Machine-learning estimates, not calculations

| Compound | Method | Remark | Work of separation [J m-2] |
|---|---|---|---|
| cubic Na2Se(110) with an orthorhombic SrSnO3(001) overlayer | ML-predicted r²SCAN+rVV10 | - | 0.96 |
| Pm-3m ZrRu(100) on P63/mmc NiSb(10-10) | ML-predicted r²SCAN+rVV10 | - | 3.01 |
| monoclinic SrBiO3(011) with an orthorhombic OsP2(010) overlayer | ML-predicted r²SCAN+rVV10 | - | 1.52 |
| orthorhombic LaInO3(001) with a cubic Laves phase MgCu2(110) overlayer | ML-predicted r²SCAN+rVV10 | this method failed a lab check: work of separation | 1.72 |